Estimates for ideal, clean interfaces

Crystal	Method	Remark	Work of separation W_sep [J/m²]
ZrH2 (112)/YB4 (001) stack	surrogate r²SCAN+rVV10	-	3.6
NbO (110) with a Tl (0001) overlayer	surrogate r²SCAN+rVV10	this method has passed no lab check, and failed one on pairs that react	1.7
Cs2O (0001)/Ba2ZrO4 (110) stack	surrogate r²SCAN+rVV10	-	0.3
Hf2S (10-10)/NdMg2 (111) stack	surrogate r²SCAN+rVV10	-	1.9
HfRu (111)/SrHg (100) stack	surrogate r²SCAN+rVV10	-	2.8
CdF2 (110) with a NiAl (110) overlayer	surrogate r²SCAN+rVV10	this method failed a lab check: a work of adhesion's change between two substrates	1.4
Sb2Te (0001)/SiC (110) [F-43m] stack	surrogate r²SCAN+rVV10	this method failed a lab check: work of separation	1.3
ThSe (100)/LaS (100) stack	surrogate r²SCAN+rVV10	-	1.4
NdTe (100)/CoPt (101) stack	surrogate r²SCAN+rVV10	-	2.3
ZnGa2Se4 (100)/CaTiO3 (010) stack	surrogate r²SCAN+rVV10	-	0.4
P6/mmm ScB2(0001) on Fm-3m Ag(111)	surrogate r²SCAN+rVV10	-	2.9
R-3m NaScO2(0001) on R-3c IrF3(01-12)	surrogate r²SCAN+rVV10	-	0.9